A fitted model's guesses:

[ML-r2SCAN+rVV10] Mg2Sn2As3P in I-4m2, tetragonal: isotopically pure average lattice thermal conductivity at 300 K (r2SCAN, BTE) = 15 W/m-K
[ML-r2SCAN] BaMn2CdRh2O12 in P312, at 300 K: lattice thermal conductivity κ_pure of isotopically pure material = 5 W/m-K
[ML-r2SCAN] Ga7AsSe20 in Cm, monoclinic, temperature: 300: isotopically pure average lattice thermal conductivity at 300 K (r2SCAN, BTE) = 1.3 W/m-K
[ML-r2SCAN+rVV10] copper gallium tin telluride (CuGaSnTe4) in I-4, tetragonal: isotopically pure average lattice thermal conductivity at 300 K (r2SCAN, BTE) = 4 W/m-K
[ML-r2SCAN] InSnAu2S6Br in P1, triclinic: isotopically pure average lattice thermal conductivity at 300 K (r2SCAN, BTE) = 2.4 W/m-K
[ML-r2SCAN] Zn2MoO4(SeO3) in P21, monoclinic: isotopically pure average lattice thermal conductivity at 300 K (r2SCAN, BTE) = 1.2 W/m-K
[ML-r2SCAN] Si2O3Cl2 in I213, cubic: isotopically pure average lattice thermal conductivity at 300 K (r2SCAN, BTE) = 1.1 W/m-K
[ML-r2SCAN] potassium silver indium telluride (KAgIn2Te4) in P2221, orthorhombic: isotopically pure average lattice thermal conductivity at 300 K (r2SCAN, BTE) = 0.6 W/m-K
[ML-r2SCAN] NaSc2Fe4Si6N14 in P-1: isotopically pure average lattice thermal conductivity at 300 K (r2SCAN, BTE) = 14 W/m-K
[ML-r2SCAN+U] barium chromium fluoride (BaCrF7) in P21/c, monoclinic, T/K = 300: lattice thermal conductivity κ_pure of isotopically pure material = 0.8 W/m-K
[ML-r2SCAN] potassium zinc oxide (K10Zn4O9) in P42/nmc, tetragonal, T/K = 300: lattice thermal conductivity κ_pure of isotopically pure material = 1.2 W/m-K
[ML-r2SCAN] Hf2Ta3Zn2Ga5N14 in P-4, tetragonal, T/K = 300: lattice thermal conductivity κ_pure of isotopically pure material = 24 W/m-K
[ML-r2SCAN] Ga2Ge2O7 in P21/c, at 300 K: lattice thermal conductivity κ_pure of isotopically pure material = 6 W/m-K
[ML-r2SCAN] lithium cobalt platinum sulfide (LiCoPtS4) in Imma, orthorhombic, T/K = 300: lattice thermal conductivity κ_pure of isotopically pure material = 23 W/m-K
[ML-r2SCAN+rVV10] Fr5Cs10H6F9 in C2, monoclinic, T/K = 300: lattice thermal conductivity κ_pure of isotopically pure material = 0.6 W/m-K
[ML-r2SCAN] strontium thulium rhodium oxide (Sr3TmRhO6) in R-3c, rhombohedral, T/K = 300: lattice thermal conductivity κ_pure of isotopically pure material = 6 W/m-K